Surrogate-model predictions

formula	theory	remark	ideal work of separation (W_sep) [J m-2]
tetragonal Ba2ZnN2 (001)/orthorhombic CaSc2O4 (001)	ML-r2SCAN+rVV10	-	1
hexagonal Ru (10-10)/rhombohedral NaHoS2 (10-14)	ML-r2SCAN+rVV10	this method failed a lab check: work of separation	1.8
R-3c LaCuO3(10-14) on R-3m Bi(01-12)	ML-r2SCAN+rVV10	-	1.2
rhombohedral Ni3S2 (21-31)/tetragonal TiAlN2 (001) [rock salt (100)]	ML-r2SCAN+rVV10	-	1.7